Estimated by a model fitted to DFT

Compound  Symmetry  System  Functional  Remark  Result
α-quartz SiO₂  P3₂21  Zr substituting for Si neighboring an interstitial N atom  ML-estimated DFT-HSE06  shallow levels aren't counted  (+/0) thermodynamic transition level above the valence band edge 2.68 eV
monoclinic HfO2  P21/c  Ca on Hf's site next to Ca on Hf's site  ML-DFT-HSE06  shallow levels aren't counted  acceptor ionization energy (0/-) 1.07 eV
HfSiO₄  I4₁/amd  Fe substituting for Si neighboring Ga substituting for Si  estimated DFT-HSE06  shallow levels aren't counted  acceptor ionization energy (0/-) 1.51 eV
wurtzite ZnO  -  C substituting for Zn neighboring an interstitial Na atom  ML-predicted DFT-HSE06  shallow levels aren't counted  (+/0) thermodynamic transition level above the valence band edge 2.49 eV
rock-salt MgO  -  Be substituting for Mg neighboring In substituting for Mg  ML-estimated DFT-HSE06  shallow levels aren't counted  acceptor ionization energy (0/-) 5.99 eV
beta-Si3N4  P63/m  Sc on Si's site next to Si on N's site  surrogate DFT-HSE06  shallow levels aren't counted  (4+/3+) thermodynamic transition level above the valence band edge 0.87 eV
HfZrO₄ (hafnium zirconium oxide)  Pc  Ge substituting for Zr neighboring Lu substituting for Zr, ordered mixed crystal  ML-predicted DFT-HSE06  shallow levels aren't counted  (-/3-) thermodynamic transition level above the valence band edge 4.34 eV
romarchite (SnO)  -  Mg substituting for Sn neighboring the Sn vacancy  surrogate DFT-HSE06  shallow levels aren't counted  (0/2-) thermodynamic transition level above the valence band edge 0.04 eV
tetragonal SrTiO₃  -  Li substituting for Sr neighboring the Sr vacancy  ML-estimated DFT-HSE06  shallow levels aren't counted  (-/3-) thermodynamic transition level above the valence band edge 0.76 eV
c-Si  -  interstitial Be atom neighboring an interstitial Cu atom  ML-estimated DFT-HSE06  shallow levels aren't counted  (+/0) thermodynamic transition level above the valence band edge 0.99 eV
wurtzite GaN  -  Ta substituting for Ga neighboring the N self-interstitial  ML-DFT-HSE06  shallow levels aren't counted  (2+/+) thermodynamic transition level above the valence band edge 1.16 eV
cubic Y2O3  Ia-3  N on O's site next to interstitial Be  ML-predicted DFT-HSE06  shallow levels aren't counted  (5+/4+) thermodynamic transition level above the valence band edge 0.88 eV
beta-Ga₂O₃  -  Sb substituting for Ga neighboring an interstitial F atom  ML-estimated DFT-HSE06  shallow levels aren't counted  (+/-) thermodynamic transition level above the valence band edge 3.69 eV
alpha-Al₂O₃  R3̄c  Na substituting for Al neighboring Ti substituting for Al  ML-estimated DFT-HSE06  shallow levels aren't counted  (2+/+) thermodynamic transition level above the valence band edge 0.22 eV
2H-AlN  -  Mg substituting for Al neighboring the N self-interstitial  surrogate DFT-HSE06  shallow levels aren't counted  (+/0) thermodynamic transition level above the valence band edge 1.11 eV